Crystal	Space group	Method	Result
tetragonal Cd₂Tl₂CsCl₇	I4/mmm	ML-r2SCAN+rVV10	n-type DOS effective mass 0.9 m_e
GaN (101̄0) [P6₃mc] on a GeSb₂Te₄ (0001) [R3̄m] substrate	-	ML-r2SCAN+rVV10 with HSE06 band edges	conduction-band offset (GaN minus GeSb₂Te₄) 1.6 eV